Rough figures, taken from calculations and perturbed at random

At the approximate HSE06 level, the F_O–Zr_Si pair in α-quartz SiO2 shows a (+/−) level relative to the valence band maximum of 5.06 eV.
At the approximate HSE06 level, the B_C–B_C pair in cubic C [#227] shows a (0/−) level relative to the valence band maximum of 2.03 eV.